Machine-learning estimates, not calculations

ML-predicted HSE06 run on c-BN, vacancy–Cu complex (V_N–Cu_i) finished: pairing energy ((V_N-Cu_i)′ from V_N′ + Cu_i^×, energy cost of separating the pair) = 4.83 eV
estimated HSE06 run on Si, Ge–P complex (GeSi–PSi) finished: pairing energy (E_F = E_v + E_g/2, energy cost of separating the pair) = -0.01 eV
estimated HSE06 run on monoclinic Ga2O3, C–W complex (CO–WGa) finished: pairing energy (Fermi level at the host's own trapped hole's level, energy cost of separating the pair) = -3.31 eV
ML-estimated HSE06 run on m-HfO2, Lu–Mg complex (LuHf–MgHf) finished: pairing energy ((Lu_Hf-Mg_Hf)′ from Lu_Hf′ + Mg_Hf^×, energy cost of separating the pair) = 0.4 eV
ML-HSE06 run on θ-Al2O3, Mn–K complex (Mn_Al–K_i) finished: pairing energy ((Mn_Al-K_i)^•• from Mn_Al^• + K_i^•, energy cost of separating the pair) = -0.35 eV
ML-estimated HSE06 run on InP, S–Cu complex (S_P–Cu_i) finished: pairing energy ((S_P-Cu_i)^•• from S_P^• + Cu_i^•, energy cost of separating the pair) = -0.37 eV
ML-estimated HSE06 run on 4H-SiC (No. 186), Ga–Sc complex (GaC–ScSi) finished: pairing energy (neutral pair from neutral constituents, energy cost of separating the pair) = 1.26 eV
surrogate HSE06 run on GaP, Si–W complex (SiGa–WGa) finished: pairing energy (p-type limit, E_F = E_v, energy cost of separating the pair) = -0.69 eV
ML-HSE06 run on β-Si3N4 (P63/m), La on Si's site next to Se on N's site finished: pairing energy ((La_Si-Se_N)^•• from La_Si^• + Se_N^•, energy cost of separating the pair) = 0.44 eV
ML-HSE06 run on GaN, Br–vacancy complex (BrN–VN) finished: pairing energy ((Br_N-V_N)^•• from Br_N^•• + V_N^×, energy cost of separating the pair) = 0.71 eV
estimated HSE06 run on α-quartz SiO2 (P3221), Zn on Si's site next to Zr on Si's site finished: pairing energy (neutral pair from neutral constituents, energy cost of separating the pair) = 1.02 eV
estimated HSE06 run on cubic In2O3, Li–Mn complex (Li_In–Mn_i) finished: pairing energy (neutral pair from neutral constituents, energy cost of separating the pair) = 5.11 eV
ML-predicted HSE06 run on 2H-WSe2, Zr-on-W substitution adjacent to an interstitial vanadium atom finished: pairing energy (E_F = E_v + E_g/2, energy cost of separating the pair) = 1.76 eV
ML-predicted HSE06 run on AlN, Hf–In complex (HfAl–InAl) finished: pairing energy (neutral pair from neutral constituents, energy cost of separating the pair) = 0.14 eV
surrogate HSE06 run on m-ZrO2, Si–vacancy complex (SiO–VZr) finished: pairing energy ((Si_O-V_Zr)^× from Si_O^•••• + V_Zr′′′′, energy cost of separating the pair) = 5.99 eV
ML-estimated HSE06 run on Cu2O (No. 224), P–Ti complex (PCu–TiCu) finished: pairing energy (neutral pair from neutral constituents, energy cost of separating the pair) = 0.15 eV